# Neural-network predictions for real and hypothetical materials (not calculations)

- bilayer DyI2: ML-r2SCAN+rVV10 (remark: this method failed a lab check) work of separation 0.22 J/m²
- cubic LaMg2 (111) with a monoclinic BiVO4 (010) overlayer: ML-r2SCAN+rVV10 (remark: this method failed a lab check) work of separation 2.9 J/m²
- BCl3H3Sc (P-1): ML-r2SCAN and r2SCAN+rVV10 static dielectric constant 5.1
- (101)-oriented CaMgMnO4 surface (Imma): ML-r2SCAN ionization energy 3.8 eV
- Os (10-10)–1L WS2 interface: ML-r2SCAN+rVV10 with HSE06 band edges (remark: this method failed a lab check) electron barrier 0.9 eV
- (110)-oriented BaGeLi2Te4 surface (I-42m): ML-r2SCAN+rVV10 ionization energy 4.7 eV
- (100)-oriented Br3RbZn surface (C2/c): ML-r2SCAN+rVV10 surface energy 0.2 J/m2
- Mo6Ta (R-3m): ML-r2SCAN formation energy -0.1 eV/atom
- non-crystalline IGTO (Ga:In:Sn = 44:42:14): ML-r2SCAN+rVV10 (remark: a learned potential made the glass) Young's modulus 115 GPa
- Ni16P7Ti6 (Fm-3m): ML-LDA shear modulus 104 GPa
- non-crystalline Ti17.1Si13.5P2.3O67.1: ML-r2SCAN+rVV10 (remark: a learned potential made the glass) formation energy -3.1 eV/atom
- hexagonal Cd (10-10)/B1 MgO (100) interface: ML-r2SCAN+rVV10 with HSE06 band edges (remark: this method failed a lab check) electron barrier 3.6 eV
- Cs2HgO4Ti (P21/m): ML-r2SCAN+U hole mass 5 m_e
- (11-23)-oriented Ca2PdW3 surface (R-3m): ML-r2SCAN work function 3.3 eV
- WNi2Rh (I-4m2), (100) surface: ML-r2SCAN work function 4.9 eV
- OsZr/a-ZrO2 stack, with 7 interfacial O atoms per nm²: ML-r2SCAN (remark: a learned potential made the glass) unrelaxed work of separation 3.4 J/m²
- Y3ScSn2C (Immm): ML-r2SCAN shear modulus 54 GPa
- Ru10Sc2Sn2Zn3Zr9 (P6/mmm): ML-r2SCAN plasma frequency 2.7 eV
- K2Mn3Cl8 (C2/m): ML-r2SCAN+U+rVV10 hole mass 10 m_e
- K3OsO4(OH)2 (P21/m): ML-r2SCAN formation energy -1.5 eV/atom
- film of trigonal La2O2S (0001) on monoclinic HgCdO2 (100): ML-r2SCAN+rVV10 with HSE06 band edges valence offset (film less substrate) 0.5 eV
- Mn (I-43m), dilute Sr solute: ML-r2SCAN heat of solution from its element 2.5 eV
- VGa2 (P4/mmm): ML-r2SCAN phonon-limited resistivity at 300 K 22 μΩ cm
- (100)-oriented MgTe surface (Pnma): ML-RPBE adsorption energy of O by RPBE 1.0 eV